Estimates for ideal, clean interfaces

According to ML-r2SCAN+rVV10, the PaN(100) [Fm-3m]/AlInAs<sub>2</sub>(100) [P-4m2] [zincblende (110)] interface (remark: this method failed a lab check: work of separation) has an ideal work of separation of 1.53 J/m2.